Surrogate-model predictions

ML-r2SCAN+rVV10 predicts that TmMg(100) [Pm$\bar{3}$m] on top of SmSF(001) [P4/nmm] (remark: this method failed a lab check: work of separation) has a W$_{sep}$ of 2.41 J/m².
ML-r2SCAN+rVV10 gives Nb$_{4}$N$_{5}$(001) [I4/m] on top of TiN(100) [Fm$\bar{3}$m] a W$_{sep}$ of 2.05 J/m².
ML-r2SCAN+rVV10 predicts that F-43m GaAs(111)A on P-3m1 CaI2(0001) has a W$_{sep}$ of 0.22 J/m².
ML-r2SCAN+rVV10 gives Ru$_{2}$Si(001) [Pnma] on top of YPd$_{3}$(100) [Pm$\bar{3}$m] a W$_{sep}$ of 3.48 J/m².
ML-r2SCAN+rVV10 predicts that P-3m1 Ta2C(0001) on Pnma SnSe(100) (remark: this method failed a lab check: work of separation) has a W$_{sep}$ of 2.38 J/m².
ML-r2SCAN+rVV10 predicts that KH(110) [Fm$\bar{3}$m] on top of ZnGeP$_{2}$(101) [I$\bar{4}$2d] has a W$_{sep}$ of 1.13 J/m².
ML-r2SCAN+rVV10 gives SrSn(010) [Cmcm] on top of NbGe$_{2}$(10$\bar{1}$0) [P6$_{2}$22] a W$_{sep}$ of 1.64 J/m².
ML-r2SCAN+rVV10 predicts that the ZnO(11$\bar{2}$0)–Cu(001) interface (remark: this method failed a lab check: a work of adhesion's change between two substrates) has a W$_{sep}$ of 1.52 J/m².
ML-r2SCAN+rVV10 predicts that I-42m Cu2CdSiTe4(001) on Pnma AlO2H(100) has a W$_{sep}$ of 0.38 J/m².
ML-r2SCAN+rVV10 predicts that K$_{3}$OI(110) [Pm$\bar{3}$m] on top of GaF$_{3}$(01$\bar{1}$2) [R$\bar{3}$c] has a W$_{sep}$ of 0.61 J/m².
ML-r2SCAN+rVV10 gives BiVO$_{4}$(11$\bar{1}$) [C2/c] on top of AlGaN$_{2}$(010) [Pmc2$_{1}$] [wurtzite (10-10)] a W$_{sep}$ of 1.12 J/m².
ML-r2SCAN+rVV10 predicts that ErMg(110) [Pm$\bar{3}$m] on top of VH$_{2}$(110) [Fm$\bar{3}$m] has a W$_{sep}$ of 2.61 J/m².